Estimated by a model fitted to DFT

NdPt2(110)/YTaO4(001) stack by ML-predicted r2SCAN+rVV10 (remark: this method failed a lab check: work of separation) → work of separation (WoS) 1.51 J/m^2
Pm-3m TmAu(110) on I4/mmm TiAl3(101) by ML-predicted r2SCAN+rVV10 → work of separation (WoS) 2.62 J/m^2
AlSb(110)/NaO(10-10) stack by ML-predicted r2SCAN+rVV10 → work of separation (WoS) 1.62 J/m^2
rock-salt NbN(100)/LaPd3(100) stack by ML-predicted r2SCAN+rVV10 → work of separation (WoS) 2.28 J/m^2
Ti5Se4(110)/Li(111) stack by ML-predicted r2SCAN+rVV10 → work of separation (WoS) 1.07 J/m^2
Rh(111)/WSi2(001) interface by ML-predicted r2SCAN+rVV10 (remark: this method has passed no lab check, and failed one on pairs that react) → interfacial cleavage energy 5.09 J/m^2
P63/mmc Zn(10-10) on R-3c Al2O3(0001) by ML-predicted r2SCAN+rVV10 (remark: this method failed a lab check: work of separation) → work of separation (WoS) 0.93 J/m^2
TaAs2(20-1)/Ba3P2O8(01-15) stack by ML-predicted r2SCAN+rVV10 (remark: this method failed a lab check: work of separation) → work of separation (WoS) 0.65 J/m^2
Pt3Sn(111)/CaF2(110) interface by ML-predicted r2SCAN+rVV10 (remark: this method failed a lab check: a work of adhesion's change between two substrates) → interfacial cleavage energy 0.57 J/m^2
monoclinic Ga2O3(100)/Sr4As2O(001) stack by ML-predicted r2SCAN+rVV10 → work of separation (WoS) 0.72 J/m^2
LaNi2(110)/BeSe(110) stack by ML-predicted r2SCAN+rVV10 (remark: this method failed a lab check: work of separation) → work of separation (WoS) 1.35 J/m^2
Lu(10-11)/Ca3SnO(110) stack by ML-predicted r2SCAN+rVV10 (remark: this method failed a lab check: work of separation) → work of separation (WoS) 1.14 J/m^2